Properties predicted by machine learning for real and hypothetical materials (not first-principles results)

formula & functional & remark & n-type barrier height [eV] \\
\hline
Fm-3m ScSe(100) on top of Imma Zn2SnO4(100) [spinel (110)] & ML-r2SCAN+rVV10 with HSE06 band edges & this method failed a lab check & -0.22 \\
Pm-3m TmTl(100) on Fm-3m Li2Te(111) & ML-r2SCAN+rVV10 with HSE06 band edges & this method failed a lab check; 4f levels left out & 0.31 \\
I41/amd Mo2N(100) on top of R-3m Ba2NF(10-14) & ML-r2SCAN+rVV10 with HSE06 band edges & this method failed a lab check & 0.24 \\
Fm-3m NiSi2(111) on P212121 As2O5(100) & ML-r2SCAN+rVV10 with HSE06 band edges & this method failed a lab check & 0.03 \\
Fm-3m TiN(100) on top of Ia-3 Lu2O3(110) & ML-r2SCAN+rVV10 with HSE06 band edges & this method failed a lab check & 1.49 \\
Fm-3m YSb(100) on top of F-43m AlSb(110) & ML-r2SCAN+rVV10 with HSE06 band edges & this method failed a lab check & 1.03 \\
Fm-3m Cu(111) on top of Cmc21 Si2N2O(110) & ML-r2SCAN+rVV10 with HSE06 band edges & this method failed a lab check & 4.14 \\
P6/mmm AlB2(10-11) on P-3m1 CaZn2As2(10-11), fit 3 & ML-r2SCAN+rVV10 with HSE06 band edges & this method failed a lab check & 0.93 \\
I4/mcm Ir3Si(001) on top of P63/mmc WS2(0001) & ML-r2SCAN+rVV10 with HSE06 band edges & this method failed a lab check & 0.72 \\
R-3m As(0001) on top of P-3m1 ZrS2(0001) & ML-r2SCAN+rVV10 with HSE06 band edges & this method failed a lab check & 0.18 \\
Fm-3m ThN(100) on top of P-3m1 Ba3MgNb2O9(01-11) & ML-r2SCAN+rVV10 with HSE06 band edges & this method failed a lab check & 0.17 \\
I4/mmm In(001) on top of R3c LiNbO3(11-20) & ML-r2SCAN+rVV10 with HSE06 band edges & this method failed a lab check & 0.47 \\
Cmce Ga(111) on P-3m1 Ba3MgNb2O9(0001) & ML-r2SCAN+rVV10 with HSE06 band edges & this method failed a lab check & 0.62 \\
Im-3m W(110) on top of R-3m Bi2Te2Se(0001), lattice match 2 & ML-r2SCAN+rVV10 with HSE06 band edges & this method failed a lab check & -0.68 \\
I4/mmm NbPd3(112) on top of Pnma YScO3(100) & ML-r2SCAN+rVV10 with HSE06 band edges & this method failed a lab check & 2.46 \\
Fm-3m Fe3Si(111) on top of R-3m Ba2NF(0001) & ML-r2SCAN+rVV10 with HSE06 band edges & this method failed a lab check & 1.16 \\